Estimated by a model fitted to DFT

ML-predicted HSE06 gives Y_Si + V_Si complex, q = +1 in SiC (F-43m) (3C) a rate-limiting migration barrier of 6.08 eV.